Formula & Functional & Remark & Result \\
\hline
hexagonal CdSe(11$\bar{2}$0) on rhombohedral Ge$_{4}$As$_{2}$Te$_{7}$(0001) & ML-r2SCAN+rVV10 with HSE06 band edges & - & barrier height for electrons going from Ge$_{4}$As$_{2}$Te$_{7}$ to CdSe 0.05 eV \\
cubic PbS(100) on rhombohedral Al$_{2}$O$_{3}$(01$\bar{1}$2) & ML-r2SCAN+rVV10 with HSE06 band edges & - & barrier height for electrons going from Al$_{2}$O$_{3}$ to PbS -4.47 eV \\
orthorhombic BaMgF$_{4}$(010) on tetragonal SnO$_{2}$(101) & ML-r2SCAN+rVV10 with HSE06 band edges & - & barrier height for electrons going from SnO$_{2}$ to BaMgF$_{4}$ 4.29 eV \\
cubic MnS(100) on tetragonal Bi$_{2}$O$_{2}$Se(101) & ML-r2SCAN+rVV10 with HSE06 band edges & - & barrier height for electrons going from Bi$_{2}$O$_{2}$Se to MnS 2.34 eV \\
NaCl-type NdN(100) on defect chalcopyrite ZnIn$_{2}$Te$_{4}$(100) & ML-r2SCAN+rVV10 with HSE06 band edges & 4f levels left out & barrier height for electrons going from ZnIn$_{2}$Te$_{4}$ to NdN -0.14 eV \\
monoclinic TiS$_{3}$(001) on orthorhombic Ca$_{2}$Si(100) & ML-r2SCAN+rVV10 with HSE06 band edges & - & barrier height for electrons going from Ca$_{2}$Si to TiS$_{3}$ -0.25 eV \\
cubic SrO(100) on hexagonal K$_{3}$Sb(0001) & ML-r2SCAN+rVV10 with HSE06 band edges & - & barrier height for electrons going from K$_{3}$Sb to SrO 1.74 eV \\
orthorhombic InS(100) on orthorhombic CaTiO$_{3}$(001), lattice match 2 & ML-r2SCAN+rVV10 with HSE06 band edges & - & barrier height for electrons going from CaTiO$_{3}$ to InS -0.94 eV \\
P-4m2 CdZnTe2(112) [zincblende (110)] on Fdd2 Ag2O3(010) & ML-r2SCAN+rVV10 with HSE06 band edges & - & barrier height for electrons going from Ag$_{2}$O$_{3}$ to CdZnTe$_{2}$ 1.08 eV \\
rhombohedral NaTmS$_{2}$(10$\bar{1}$4) on t-ZrO$_{2}$(100) & ML-r2SCAN+rVV10 with HSE06 band edges & 4f levels left out & barrier height for electrons going from ZrO$_{2}$ to NaTmS$_{2}$ -0.50 eV \\
rhombohedral InF$_{3}$(01$\bar{1}$2) on monoclinic Cu$_{2}$SiSe$_{3}$(010) & ML-r2SCAN+rVV10 with HSE06 band edges & - & barrier height for electrons going from Cu$_{2}$SiSe$_{3}$ to InF$_{3}$ -0.37 eV \\
orthorhombic PdSe$_{2}$(001) on stannite-type Ag$_{2}$ZnSnS$_{4}$(001), lattice match 2 & ML-r2SCAN+rVV10 with HSE06 band edges & - & barrier height for electrons going from Ag$_{2}$ZnSnS$_{4}$ to PdSe$_{2}$ -0.46 eV \\
cubic ZnSe(110) on cubic SrS(100) & ML-r2SCAN+rVV10 with HSE06 band edges & - & barrier height for electrons going from SrS to ZnSe -0.63 eV \\
rhombohedral CuAlO$_{2}$(11$\bar{2}$0) on cubic BaSnO$_{3}$(100), lattice match 2 & ML-r2SCAN+rVV10 with HSE06 band edges & - & barrier height for electrons going from BaSnO$_{3}$ to CuAlO$_{2}$ 2.85 eV \\
P63/mmc LiNbO2(0001) on P-4m2 AlInAs2(001) [zincblende (100)] & ML-r2SCAN+rVV10 with HSE06 band edges & - & barrier height for electrons going from AlInAs$_{2}$ to LiNbO$_{2}$ 1.56 eV \\
orthorhombic perovskite NaMgF$_{3}$(001) on tetragonal MnF$_{2}$(100) & ML-r2SCAN+rVV10 with HSE06 band edges & - & barrier height for electrons going from MnF$_{2}$ to NaMgF$_{3}$ 1.20 eV \\
orthorhombic perovskite YScO$_{3}$(100) on orthorhombic SiS$_{2}$(010) & ML-r2SCAN+rVV10 with HSE06 band edges & - & barrier height for electrons going from SiS$_{2}$ to YScO$_{3}$ 2.70 eV \\
TiO$_{2}$(112) [I4$_{1}$/amd] on β-ThCl$_{4}$(101) & ML-r2SCAN+rVV10 with HSE06 band edges & - & barrier height for electrons going from ThCl$_{4}$ to TiO$_{2}$ -2.24 eV \\
F-43m ZnTe(110) on F-43m GaAs(110) & ML-r2SCAN+rVV10 with HSE06 band edges & - & barrier height for electrons going from GaAs to ZnTe 0.46 eV \\
orthorhombic BaSiN$_{2}$(010) on cubic SrCl$_{2}$(110) & ML-r2SCAN+rVV10 with HSE06 band edges & - & barrier height for electrons going from SrCl$_{2}$ to BaSiN$_{2}$ 1.10 eV \\
orthorhombic MgB$_{7}$(011) on cubic RuSi(100) & ML-r2SCAN+rVV10 with HSE06 band edges & - & barrier height for electrons going from RuSi to MgB$_{7}$ 0.84 eV \\
cubic InSb(111)A on monoclinic BiVO$_{4}$(010) & ML-r2SCAN+rVV10 with HSE06 band edges & - & barrier height for electrons going from BiVO$_{4}$ to InSb -0.13 eV \\
rhombohedral Al$_{2}$O$_{3}$(0001) on β-BeO$_{2}$H$_{2}$(001) & ML-r2SCAN+rVV10 with HSE06 band edges & - & barrier height for electrons going from BeO$_{2}$H$_{2}$ to Al$_{2}$O$_{3}$ 1.84 eV \\
orthorhombic Sb$_{2}$S$_{3}$(100) on trigonal SnSe$_{2}$(0001) & ML-r2SCAN+rVV10 with HSE06 band edges & - & barrier height for electrons going from SnSe$_{2}$ to Sb$_{2}$S$_{3}$ 1.05 eV \\